Output of a DFT surrogate (not calculations).

Si<sub>1−x</sub>Ge<sub>x</sub> (x = 0.8125)/In<sub>0.5</sub>Al<sub>0.5</sub>As<sub>0.5</sub>P<sub>0.5</sub> interface, strained to InP (001)
functional: ML-HSE06 with spin–orbit coupling
remark: this method failed a lab check
hole barrier from the first layer into the second: 1.0 eV

CdS<sub>1−x</sub>Se<sub>x</sub> (x = 0.625)/MgSe interface, strained to GaSb (110)
functional: ML-HSE06 with spin–orbit coupling
remark: this method failed a lab check
hole barrier from the first layer into the second: 0.6 eV

In<sub>x</sub>Ga<sub>1−x</sub>Sb (x = 0.25)/In<sub>0.4375</sub>Al<sub>0.5625</sub>As<sub>0.375</sub>Sb<sub>0.625</sub> interface, strained to InAs<sub>0.6875</sub>P<sub>0.3125</sub> (001)
functional: ML-HSE06 with spin–orbit coupling
remark: this method failed a lab check
hole barrier from the first layer into the second: 0.5 eV

AlAs/InP interface, strained to GaAs (001)
functional: ML-HSE06 with spin–orbit coupling
remark: this method failed a lab check
hole barrier from the first layer into the second: -0.2 eV

ZnS<sub>1−x</sub>Te<sub>x</sub> (x = 0.8125)/In<sub>0.375</sub>Al<sub>0.625</sub>As<sub>0.6875</sub>P<sub>0.3125</sub> interface, strained to In<sub>0.4375</sub>Ga<sub>0.5625</sub>As (110)
functional: ML-HSE06 with spin–orbit coupling
remark: this method failed a lab check
hole barrier from the first layer into the second: 0.3 eV

In<sub>0.0625</sub>Al<sub>0.3125</sub>Ga<sub>0.625</sub>P/AlAs<sub>1−x</sub>P<sub>x</sub> (x = 0.375) interface, strained to GaAs<sub>0.5</sub>P<sub>0.5</sub> (001)
functional: ML-HSE06 with spin–orbit coupling
remark: this method failed a lab check
hole barrier from the first layer into the second: 0.1 eV

ZnS<sub>1−x</sub>Se<sub>x</sub> (x = 0.9375)/In<sub>x</sub>Al<sub>1−x</sub>As (x = 0.25) interface, strained to GaAs (001)
functional: ML-HSE06 with spin–orbit coupling
remark: this method failed a lab check
hole barrier from the first layer into the second: -0.7 eV

AlAs<sub>1−x</sub>Sb<sub>x</sub> (x = 0.125)/Cd<sub>x</sub>Mg<sub>1−x</sub>S (x = 0.25) interface, strained to In<sub>0.625</sub>Ga<sub>0.375</sub>P (001)
functional: ML-HSE06 with spin–orbit coupling
remark: this method failed a lab check
hole barrier from the first layer into the second: 2.1 eV